# Neural-network predictions for real and hypothetical materials

compound & symmetry & system & theory & remark & transition level above valence band (0/-1) [eV] \\
\hline
barium dititanate & Pnma & K dopant on a Ba site (KBa) & ML-DD-RSH-CAM & further charges may be stable & 1.91 \\
CaZrN2 & I41/amd & Li on Ca's site & ML-HSE06 hybrid DFT & further charges may be stable & 0.00 \\
HZO & P2₁ & N dopant on an O site (NO) & ML-r2SCAN with HSE06 band edges & further charges may be stable & 2.18 \\
Ag8Ge4TeSe4S7 & P21/m & Te vacancy & ML-DD-RSH-CAM & further charges may be stable & 1.37 \\
Ba5TeSe4 & Immm & Se vacancy & ML-HSE06 hybrid DFT & further charges may be stable & 2.98 \\
Na2Se & Fm-3m & N on Se's site & ML-DD-RSH-CAM & further charges may be stable & 3.49 \\
SrNb₂O₄ & Pbcm & N dopant on an O site (NO) & ML-HSE06 hybrid DFT & further charges may be stable & 0.06 \\
nickel dioxide & P3̄m1 & Gd dopant on a Ni site (GdNi) & ML-HSE06 hybrid DFT & further charges may be stable; 4f levels left out & 1.54 \\